Machine-learned estimates follow: all values approximate what the named method would give, and none is a calculation or measurement. Some random noise has been added.

We consider Pt on the Si sublattice immediately neighbouring one P atom in place of a host Ge atom in SiGe (F-43m) (remark: all defects neutral), for which the ML-HSE06 binding energy is 2.0 eV.
The binding energy (energy released when two neutral defects form a neutral pair) that ML-HSE06 assigns to germanium with a substitutional Li atom sitting right next to a single F interstitial is 1.71 eV.
The ML-HSE06 pair binding energy (neutral charge states, negative if unbound) for the nearest-neighbour pair of a single Ru atom replacing Si and Al at a site normally held by Ge in SiGe, ordered as zinc blende (the real alloy is random) is -0.08 eV.
Turning to a dopant-vacancy complex of composition AsB2V in germanium (remark: all defects neutral), the ML-HSE06 total binding energy amounts to 1.87 eV.
Evaluating the neutral binding energy (referenced to the two isolated neutral defects, positive if pairing is favoured) for the first-neighbour pair formed by Ag at an interstitial site and W on the Si sublattice in Si (Fd-3m) with ML-HSE06 gives 3.1 eV.
We consider H at a site normally held by Si next to the As-on-Si substitution in SiGe, ordered as zinc blende (the real alloy is random) (remark: all defects neutral), for which the ML-HSE06 defect-pair binding energy is about 0.91 eV.
For a system consisting of a single N atom replacing Si immediately neighbouring a substitutional Cr atom in Si (Fd-3m) (remark: all defects neutral), the ML-HSE06 pair binding energy is 2.53 eV.
Density functional theory with ML-HSE06 puts the pairing energy (isolated neutral defects minus neutral pair, positive if bound) for a pair of adjacent defects in SiGe (F-43m) comprising the S-on-Si substitution and F substituting for Si at about 1.23 eV.
If ML-HSE06 is used for the complex formed when a single H interstitial joins a vacancy whose nearest neighbours include four B in silicon, the resulting sequential binding energy (energy with which the preformed neutral cluster holds one further neutral interstitial) is 3.1 eV.
The ML-HSE06 result for the defect-defect binding energy of a substitutional F atom adjacent to a single Y atom replacing Si in silicon (remark: all defects neutral) is 3.8 eV.
What does ML-HSE06 give for the pairwise binding energy of Li at an interstitial site paired with a single Sc interstitial at nearest-neighbour distance in silicon (remark: all defects neutral)? 0.71 eV.
Entry for a vacancy with one B and one C on neighbouring lattice sites in Si (remark: all defects neutral): ML-HSE06 total vacancy-dopant binding energy = about 1.3 eV.
For substitutional W on the Ge site as a nearest neighbour of F at a site normally held by Ge in SiGe, ordered as zinc blende (the real alloy is random), the defect binding energy (pair and separate parts all uncharged, positive means bound) expected from ML-HSE06 is 1.20 eV.
